Estimates from a network trained on simulations for real and hypothetical materials:

Ti12Be5VZn2S2 [P1] | ML-DFT (r2SCAN) | ratio of bulk to shear moduli (K/G) 1.8
Cu2IrAuC [P4/mmm] | ML-DFT (r2SCAN) | ratio of bulk to shear moduli (K/G) 2.8
Pu2Mn4Ga2GeP4 [P1] | ML-DFT (r2SCAN) | ratio of bulk to shear moduli (K/G) 1.4
Sr4Y3F17 [P1] | ML-DFT (r2SCAN) | ratio of bulk to shear moduli (K/G) 2.2
Mo3CrRh4 [I4/mmm] | ML-DFT (r2SCAN) | ratio of bulk to shear moduli (K/G) 1.8
HfSn2Ge2 [Pmmn] | ML-DFT (r2SCAN) | ratio of bulk to shear moduli (K/G) 1.8
Si8Br16Ga2N8Ni [C2/m] | ML-r2SCAN+rVV10 | ratio of bulk to shear moduli (K/G) 1.8
TaCu10Sn3BPt2 [P6222] | ML-DFT (r2SCAN) | ratio of bulk to shear moduli (K/G) 3.2
Fe15Sc [P-6m2] | ML-DFT (r2SCAN) | ratio of bulk to shear moduli (K/G) 2.8
Ca2CoSnO6 [P4/mmm] | ML-r2SCAN+U | ratio of bulk to shear moduli (K/G) 1.9
Ba3Au2Co4 [C2/m] | ML-DFT (r2SCAN) | ratio of bulk to shear moduli (K/G) 2.5
Ca5Y4Ni [P21/c] | ML-DFT (r2SCAN) | ratio of bulk to shear moduli (K/G) 1.8
Pa2Ti9Al14Mo3 [Cmmm] | ML-DFT (r2SCAN) | ratio of bulk to shear moduli (K/G) 1.6
CsYBeS3 [Cmcm] | ML-r2SCAN+rVV10 | ratio of bulk to shear moduli (K/G) 1.6
CoIr4Al5 [P4/mmm] | ML-DFT (r2SCAN) | ratio of bulk to shear moduli (K/G) 1.7
Sc3Hf3FeLi2 [P-62m] | ML-DFT (r2SCAN) | ratio of bulk to shear moduli (K/G) 2.0
Ba4Au2In [Cmmm] | ML-DFT (r2SCAN) | ratio of bulk to shear moduli (K/G) 2.1
NiY2Ga [P4/mmm] | ML-DFT (r2SCAN) | ratio of bulk to shear moduli (K/G) 2.1
Zr6Co5Ir [Cmmm] | ML-DFT (r2SCAN) | ratio of bulk to shear moduli (K/G) 2.2
BiRuTe [Imm2] | ML-DFT (r2SCAN) | ratio of bulk to shear moduli (K/G) 1.6
Ti6GaNi [I4/mmm] | ML-DFT (r2SCAN) | ratio of bulk to shear moduli (K/G) 2.6
MgTi2Zn3Si5O18 [Pnma] | ML-DFT (r2SCAN) | ratio of bulk to shear moduli (K/G) 2.3
CoAuF6 [I4/mmm] | ML-r2SCAN+U | ratio of bulk to shear moduli (K/G) 2.8
SrAl2Ti3 [Pm] | ML-DFT (r2SCAN) | ratio of bulk to shear moduli (K/G) 1.6
Ba3Sr9Th20 [P31c] | ML-DFT (r2SCAN) | ratio of bulk to shear moduli (K/G) 1.6
CsAlF4 [Cmcm] | ML-DFT (r2SCAN) | ratio of bulk to shear moduli (K/G) 1.8
Sc4IrPd2Ta [R-3m] | ML-DFT (r2SCAN) | ratio of bulk to shear moduli (K/G) 2.6
MgCoRuAl [F-43m] | ML-DFT (r2SCAN) | ratio of bulk to shear moduli (K/G) 1.8
YCr2Hf2C [P4/mmm] | ML-DFT (r2SCAN) | ratio of bulk to shear moduli (K/G) 1.4
YMgPt6 [P4/mmm] | ML-DFT (r2SCAN) | ratio of bulk to shear moduli (K/G) 2.5
Sc2Ni2InPd3 [Cm] | ML-DFT (r2SCAN) | ratio of bulk to shear moduli (K/G) 3.0
Na2Bi [I4/mmm] | ML-DFT (r2SCAN) | ratio of bulk to shear moduli (K/G) 1.8